Machine-learning estimates, not calculations

| formula | system | functional | remark | result |
|---|---|---|---|---|
| alpha-alumina | complex formed by a titanium atom occupying an aluminum lattice site and lithium in an interstitial position | ML-estimated HSE06 | shallow levels aren't counted | trap level Et − Ev (+1/0) 5.41 eV |
| aluminum nitride (AlN) | complex formed by a bromine atom occupying a nitrogen lattice site and a gallium atom occupying an aluminum lattice site | ML-HSE06 | shallow levels aren't counted | trap level Et − Ev (+2/0) 4.15 eV |